Rough figures, taken from calculations and perturbed at random.

Evaluating the upper bound on the 3D migration barrier for Zrᵢ migration in corundum alumina (#167, +2 charge state) with approximate r²SCAN gives about 3.42 eV.
Next is Zrᵢ migration in ordered crystalline IGZO (#10, +4 charge state) (remark: In r2SCAN a form with the displaced host atom further from the guest, or the host further rearranged, lies up to 0.9 eV below the lowest compact form), where approximate r²SCAN puts the diffusion barrier in the (1 0 -1) plane (upper limit) at 2.11 eV.
As for Heᵢ migration in β-gallium oxide (#12, neutral), the upper bound on the 3D migration barrier with approximate r²SCAN comes out at about 1.90 eV.
According to approximate r²SCAN, the upper bound on the 3D migration barrier for Heᵢ migration in tetragonal tin monoxide (#129, neutral) equals about 2.02 eV.
With the approximate r²SCAN functional, the upper bound on the 3D migration barrier for Sbᵢ migration in zircon-type hafnium silicate (#141, +3 charge state) works out to about 2.54 eV.
Next is diffusion of oxygen-site carbon via oxygen vacancies in θ-alumina (#12, -2 charge state) (remark: At the highest saddle the closed shell isn't the lowest electronic state), where approximate r²SCAN puts the diffusion barrier in the (1 0 0) plane (upper limit) at 5.01 eV.
